Surrogate-model predictions

film of Ni(110) (Fm-3m) on Ti3InN(100) (Pm-3m) / ML-r2SCAN+rVV10 / interfacial work of separation: 4.19 J/m²
film of WN(0001) (P-6m2) on HgPo(110) (Fm-3m) / ML-r2SCAN+rVV10 / interfacial work of separation: 2.49 J/m²
Fm-3m NiSi2(111) on C2/c Ta6S(001) / ML-r2SCAN+rVV10 / interfacial work of separation: 3.84 J/m²
rock salt-type KCl(110)–Sn(100) interface / ML-r2SCAN+rVV10 (remark: this method failed a lab check: a work of adhesion's change between two substrates) / interfacial work of separation: 0.31 J/m²
film of Nb2GaC(0001) (P6_3/mmc) on Ti5Si3(0001) (P6_3/mcm) / ML-r2SCAN+rVV10 / interfacial work of separation: 4.15 J/m²
film of Au(100) (Fm-3m) on Nb3Se4(10-10) (P6_3/m) / ML-r2SCAN+rVV10 / interfacial work of separation: 1.61 J/m²
film of Ir(110) (Fm-3m) on LaNi2(110) (Fd-3m) / ML-r2SCAN+rVV10 / interfacial work of separation: 4.54 J/m²
Fm-3m ThGe(100) on P63/mmc Cd(10-11) / ML-r2SCAN+rVV10 / interfacial work of separation: 1.53 J/m²
rock salt-type ZrC(110)–Ga(010) interface / ML-r2SCAN+rVV10 (remark: this method has passed no lab check, and failed one on pairs that react) / interfacial work of separation: 3.39 J/m²
Pnma PtSi(100) on P63/mmc Co(10-11) / ML-r2SCAN+rVV10 / interfacial work of separation: 3.66 J/m²
film of Hf(0001) (P6_3/mmc) on Ni5Ge3(110) (C2) / ML-r2SCAN+rVV10 / interfacial work of separation: 4.2 J/m²
film of Cs2GeF6(110) (Fm-3m) on LaAlO3(110) (Pm-3m) / ML-r2SCAN+rVV10 / interfacial work of separation: 0.64 J/m²
film of TaB2(0001) (P6/mmm) on TaNi3(001) (Pmmn) / ML-r2SCAN+rVV10 / interfacial work of separation: 5.3 J/m²
film of Hf5Ge3(10-10) (P6_3/mcm) on ZrB2(10-11) (P6/mmm) / ML-r2SCAN+rVV10 / interfacial work of separation: 4.2 J/m²
film of NbRu(110) (P4/mmm) on Hf2Si(211) (I4/mcm) / ML-r2SCAN+rVV10 / interfacial work of separation: 4.66 J/m²
SiO2(100) (rutile type)–RuAl(110) interface / ML-r2SCAN+rVV10 (remark: this method failed a lab check: a work of adhesion's change between two substrates) / interfacial work of separation: 0.5 J/m²